Surrogate-model predictions

{"formula": "monoclinic HfO2", "sg": "P21/c", "case": "F-on-O substitution immediately neighbouring C occupying one Hf site", "xc": "ML-predicted HSE06", "binding energy of the pair in charge state +3 [eV]": 0.38}